## HoCu2Bi2RuO9 (Cm), (001) surface
ML-r2SCAN results
remark: 4f levels left out
predicted gap at face: 0.37 eV

## Mn3FeBi8 (R-3, no. 148)
ML-r²SCAN+rVV10 results
elastic constant (C44): 17.9 GPa